formula; theory; remark; work of separation [J/m²]
ZrO2(−111) (baddeleyite type)/Rh(111) interface; ML-r2SCAN+rVV10; this method failed a lab check; 1.49
anti-anatase-type Mo2N(101)/Fe(110) interface; ML-r2SCAN+rVV10; this method failed a lab check; 4.08
Ga2O3(010) (β-gallia type)/Re(0001) interface; ML-r2SCAN+rVV10; this method failed a lab check; 2.47
CrB-type TaB(101)/Pt(001) interface; ML-r2SCAN+rVV10; this method failed a lab check; 5.03
α-MoB-type WB(110)/Pb(111) interface; ML-r2SCAN+rVV10; this method failed a lab check; 1.46
Os(0001) on V2C(111) (ζ-Fe2N structure); ML-r2SCAN+rVV10; this method failed a lab check; 4.48
CuAl2-type Ta2Si(112)/Ni(111) interface; ML-r2SCAN+rVV10; this method failed a lab check; 4.57
molybdenum disilicide-type WSi2(001)/Mo(110) interface; ML-r2SCAN+rVV10; this method failed a lab check; 4.73
B-type pentoxide-type Nb2O5(111)/TiN(001) interface; ML-r2SCAN+rVV10; this method failed a lab check; 1.38
TiN(001) on HfO2(−111) (baddeleyite structure); ML-r2SCAN+rVV10; this method failed a lab check; 1.26
rock salt-type SrO(001)/AgMg(110) interface; ML-r2SCAN+rVV10; this method failed a lab check; 0.76
Fe(110) on TaN(001) (rock salt structure); ML-r2SCAN+rVV10; this method failed a lab check; 3.48